Formula, Space group, Case, Theory, Result
SiGeTe3, P-31m, at 300 K, ML-r2SCAN+rVV10, median free path (heat carriers) 34.4 nm
Y8CuTe4Pt3, R-3m, -, ML-r2SCAN+rVV10, volume 26.2 Å³/atom
Sr4Al4Co2AgSn3, Cmcm, -, ML-r2SCAN meta-GGA, highest plasma frequency 2.45 eV
Cr4C2O, C2/m, -, ML-r2SCAN meta-GGA, permittivity at 633 nm (ε1) 3.5
Bi2GeTe4(0001) (R-3m)/LaCuOS(001) (P4/nmm) junction, -, -, ML-r2SCAN+rVV10, interface dipole -0.10 eV
FeGeS2, C222, -, ML-r2SCAN+rVV10, distance to the next conduction band of its spin 0.07 eV
CoPt9Zn2, P4/mmm, -, ML-r2SCAN meta-GGA, largest spin moment within a sphere 2.36 μB
Fr4MnCl6, P4/m, -, ML-r2SCAN+U+rVV10 shifted to the HSE06 gap, onset of direct absorption at 10 per μm 6.40 eV
La4AgFe12, Pmmn, -, ML-r2SCAN meta-GGA, rms Fermi velocity 2.07 ×10⁵ m/s
Ca6PtO8, Fm-3m, -, ML-r2SCAN+U, gap slope with pressure 3 meV/GPa
Ni2CoWO6, R3, -, ML-r2SCAN+U shifted to the HSE06 gap, refractive index at 589 nm (along c) 2.40
SrCrCu2Te2Pd18, R-3m, -, ML-r2SCAN meta-GGA, elastic constant (C33) 208 GPa
Y8InSe4, I4/m, -, ML-r2SCAN meta-GGA, reflectance (650 nm) 45.5 %
Sr3SeS2, P-3m1, -, ML-r2SCAN and r2SCAN+rVV10, electronic polarisability 21.6 Å³ per formula unit
Ti2Co2Pt, P4/mbm, -, ML-r2SCAN meta-GGA, resistivity times mean free path 18.2 ×10⁻¹⁶ Ω m²
Rb4HgAs2, R-3m, at 300 K, ML-r2SCAN+rVV10, median lifetime (heat carriers) 11.3 ps
KNiIrF6, Imma, -, ML-r2SCAN+U, estimated least direct gap 2.13 eV
PbCu7W8O32, C2, -, ML-r2SCAN+U, density 7.90 g/cm³
Rb2PbNpSe4, P2/m, -, ML-r2SCAN+rVV10 shifted to the HSE06 gap, estimated onset above band gap 0.331 eV
BaSiB2S6, P1, -, ML-r2SCAN meta-GGA, hole density of states mass 3.54 m_e
Zn2GaTaO6, R3, at 300 K, ML-r2SCAN meta-GGA, tunnelling percent of conductivity 14.6
Ca2PaVO6, P-1, -, ML-r2SCAN+U shifted to the HSE06 gap, efficiency of an ideal solar cell 0.5 μm thick by direct absorption 2.9 %
KRbThF6, P-3, -, ML-r2SCAN meta-GGA, mean longitudinal polar phonon 39.7 meV
La2Si2ON4, P21, -, ML-r2SCAN+U, gap slope with pressure 6 meV/GPa
Li2GeSeS2, Cmc21, -, ML-r2SCAN+rVV10, elastic constant (C11) 64 GPa
Eu(OH)Br, C2/m, -, ML-r2SCAN meta-GGA, magnetic moment 1.682 μB/atom
TiZr2Ni3PdAs4, Pm, -, ML-r2SCAN meta-GGA, longitudinal sound speed 5.50 km/s
C20H15P3O, P-1, -, ML-HSE06 hybrid DFT, estimated band gap with spin-orbit coupling 4.07 eV
SrPtAl9, P6_3/mmc, -, ML-r2SCAN meta-GGA, interband ε2 (3 eV) 17.9
Ga4Ni2TaCu, R-3m, -, ML-r2SCAN meta-GGA, elastic constant (C12) 128 GPa
Mg2GaSbO6, R3, at 300 K, ML-r2SCAN meta-GGA, isochoric heat capacity 2.93 MJ/(m³ K)
Sr2Ir2Sn, C2/c, -, ML-r2SCAN meta-GGA, resistivity times mean free path 77 ×10⁻¹⁶ Ω m²